{"formula": "Ba2ZrTe2Se2", "sg": "Cmcm", "xc": "ML-r2SCAN and r2SCAN+rVV10", "low-frequency dielectric constant": 28.3}
{"formula": "Cs3Y3Al4Zn3Se15", "sg": "Cmcm", "xc": "ML-HSEsol", "low-frequency dielectric constant": 9.7}
{"formula": "Na2HgO2", "sg": "Cmc2_1", "xc": "ML-r2SCAN", "low-frequency dielectric constant": 7.2}
{"formula": "CaSeO4", "sg": "C2/m", "xc": "ML-r2SCAN", "low-frequency dielectric constant": 6.30}
{"formula": "CsGaAg4S4", "sg": "P3m1", "xc": "ML-r2SCAN", "low-frequency dielectric constant": 10.9}
{"formula": "Ba2TiSe4", "sg": "P21/c", "xc": "ML-r2SCAN and r2SCAN+rVV10", "low-frequency dielectric constant": 13.4}
{"formula": "Li2PdCl4", "sg": "P-1", "xc": "ML-r2SCAN", "low-frequency dielectric constant": 6.8}
{"formula": "Cu4HfO4", "sg": "I41/a", "xc": "ML-r2SCAN+U and HSE06", "low-frequency dielectric constant": 9.6}
{"formula": "MnGa2SeS2O", "sg": "P1", "xc": "ML-r2SCAN and HSE06", "low-frequency dielectric constant": 8.5}
{"formula": "CeAgNSe", "sg": "C2/m", "xc": "ML-r2SCAN", "low-frequency dielectric constant": 32.3}
{"formula": "Ba3Zn4Te4P4O25", "sg": "P-1", "xc": "ML-r2SCAN", "low-frequency dielectric constant": 12.3}
{"formula": "NbTaO5", "sg": "Cc", "xc": "ML-r2SCANh", "low-frequency dielectric constant": 37.0}
{"formula": "Sr2MoGeO6", "sg": "R-3", "xc": "ML-HSE06", "low-frequency dielectric constant": 22.9}
{"formula": "La3LuNb6Cr2O24", "sg": "Pmm2", "xc": "ML-PBEsol+U", "low-frequency dielectric constant": 54.6}
{"formula": "LuBiCl6", "sg": "R-3", "xc": "ML-PBEsol+U", "low-frequency dielectric constant": 8.8}
{"formula": "Y2TiWO8", "sg": "I-4", "xc": "ML-r2SCAN", "low-frequency dielectric constant": 18.0}
{"formula": "AgAlSiO4", "sg": "I-4", "xc": "ML-r2SCAN", "low-frequency dielectric constant": 5.97}
{"formula": "PdRe2O8", "sg": "C2", "xc": "ML-r2SCAN", "low-frequency dielectric constant": 5.36}
{"formula": "Al2Te3", "sg": "Cc", "xc": "ML-r2SCAN", "low-frequency dielectric constant": 9.7}
{"formula": "Na2USiO6", "sg": "C2/c", "xc": "ML-r2SCAN", "low-frequency dielectric constant": 9.0}
{"formula": "SiCl", "sg": "R-3m", "xc": "ML-r2SCAN+D4", "low-frequency dielectric constant": 6.38}
{"formula": "Y2O2(O2)", "sg": "C2/m", "xc": "ML-r2SCANh", "low-frequency dielectric constant": 11.1}
{"formula": "TiF4", "sg": "P2_1/c", "xc": "ML-r2SCAN+rVV10", "low-frequency dielectric constant": 7.2}
{"formula": "BaBi2O4", "sg": "Pnma", "xc": "ML-PBEsol", "low-frequency dielectric constant": 29.0}
{"formula": "CaNi3(V2O7)2", "sg": "Pmn21", "xc": "ML-r2SCAN+U and HSE06", "low-frequency dielectric constant": 10.3}
{"formula": "Mn2AlRh3Se8", "sg": "R-3m", "xc": "ML-r2SCAN and HSE06", "low-frequency dielectric constant": 12.7}
{"formula": "K12BiNb3O16", "sg": "R3m", "xc": "ML-r2SCAN", "low-frequency dielectric constant": 8.3}
{"formula": "ZnN2H3AsO3·H2O", "sg": "Pmn21", "xc": "ML-r2SCAN and r2SCAN+rVV10", "low-frequency dielectric constant": 5.41}
{"formula": "Ca(HSeO3)2·4H2O", "sg": "C2/c", "xc": "ML-r2SCAN and r2SCAN+rVV10", "low-frequency dielectric constant": 5.51}
{"formula": "Ba12SrO6(O2)7", "sg": "I4mm", "xc": "ML-r2SCAN", "low-frequency dielectric constant": 26.2}
{"formula": "Li7SbS2", "sg": "Imm2", "xc": "ML-PBEsol+U", "low-frequency dielectric constant": 12.5}
{"formula": "BaW3O10", "sg": "P2_1/c", "xc": "ML-r2SCAN+U", "low-frequency dielectric constant": 25.1}